Please note that all values here are machine-learned estimates of the indicated method's results, not actual calculations or measurements. Some random noise has been added.

The estimated HSE06 value of the neutral complex binding energy for SiGe, ordered as zinc blende (the real alloy is random) with a single Zr atom replacing Ge sitting right next to Mg occupying one Ge site is about 1.74 eV.
The value we adopt for the estimated HSE06 neutral binding energy (referenced to the two isolated neutral defects, positive if pairing is favoured) of an added Nb atom on top of the layer with Bi at a site normally held by Se as its nearest neighbour in monolayer WSe2 is about 1.5 eV.
Within estimated HSE06, the total cluster binding energy for a cluster of two As and one Ga substituted next to a vacancy in germanium (remark: all defects neutral) comes to 3.35 eV.
Based on estimated r2SCAN, the solute segregation energy (energy with the dopant at its preferred interface site less that with it in the semiconductor) for an interstitial C atom at the Si(001) face beneath a layer of amorphous Ga0.9Al0.1O1.5 (remark: an idealized interface; a learned potential made the glass) is estimated at -0.8 eV.
Evaluating the dopant segregation energy (best interface site relative to the semiconductor interior, negative if the interface is preferred) for S at a site normally held by Si at the interface of SiGe(110) with an overlayer of ErSb (remark: an idealized interface) with estimated r2SCAN gives -3.67 eV.
Question: For a single Ag atom replacing Ge adjacent to interstitial Na in Ge, what is the binding energy (energy released when two neutral defects form a neutral pair) in estimated HSE06? Answer: about 0.94 eV.
The estimated r2SCAN value of the interfacial work of separation (both surfaces relaxed, impurity retained by the one that binds it more strongly) for an interface holding 1.2e15 F atoms per square centimetre between Ir(111) and ZrO2(001) (baddeleyite structure) (remark: not checked against measurements) is about 1.2 J/m².
The estimated r2SCAN+rVV10 data give the relaxed work of separation (cost per unit area of detaching the film, with the impurity on the more favourable face) for the Bi(0001)/MnP-type NiSi(111) interface after the addition of an amount of Cl equivalent to 0.57 ML (remark: this method has passed no lab check, and failed one on pairs that react) as about 0.52 J/m².
When a defect pair in monoclinic ZrO2 with the Li interstitial next to C occupying one O site (remark: all defects neutral) is treated with estimated HSE06, the defect-pair binding energy is 3.25 eV.
If you need the pair binding energy (energy of the isolated neutral defects minus that of the neutral pair) for Ag at an interstitial site paired with the Ta_i defect at nearest-neighbour distance in SiGe (F-43m), estimated HSE06 gives 0.7 eV.
The estimated HSE06 prediction for the neutral-state binding energy of interstitial Co directly beside substitutional Nb in germanium is 1.0 eV.
